{"formula": "CoW3(PO4)6", "sg": "R3", "xc": "ML-r2SCAN+U and HSE06", "frequency of the highest polar LO mode [1/cm]": 1291}
{"formula": "SrLa2Ga6Pt15", "sg": "P1", "xc": "ML-DFT-r2SCAN", "imaginary part of the interband dielectric function at 2 eV": 22.0}